Mg2P3Br (space group C2/c) / ML-r2SCAN+rVV10 / mean electron mass 0.44 m_e
NaKSe (space group P4/nmm) / ML-r2SCAN+rVV10 / mean electron mass 0.274 m_e
monoclinic BaLaGaSe4 (space group P21/m) / ML-r2SCAN+rVV10 / mean electron mass 0.59 m_e
monoclinic ordered GaTe0.25Se0.75 (space group Cm) / ML-DFT (r2SCAN) / mean electron mass 0.249 m_e